These calculated values have been blurred a little, so none is exact.

Approximate r²SCAN (Ansatz, on a learned potential's structure, mesh ang: 48) predicts the segregation energy per defect for a (21-30) GB in Ru with O inserted in interstice 1 to be about -1.95 eV.
For the conduction-band offset (MoS2 minus Mo0.25W0.75S2) for the MoS2/Mo0.25W0.75S2 vdW heterojunction, the approximate r²SCAN+rVV10 with HSE06 band edges value is -0.4 eV.
The valence-band offset (MoTeS minus GeH) for the GeH/MoTeS vdW heterojunction (remark: unreliable, as it has next to no gap; this method failed a lab check: barrier for holes), according to approximate r²SCAN+rVV10 with HSE06 band edges, is about -1.16 eV.
The approximate r²SCAN (VASP, on a learned potential's structure, coarse mesh) number for the segregation energy per defect of the W Σ13(510) GB + P_i (site 3) is -1.77 eV.
For B on C's site next to B on Si's site in 4H-SiC (P63mc), we find the approximate HSE06 pair binding energy (energy cost of separating the pair) for neutral defects to be about 2.1 eV.
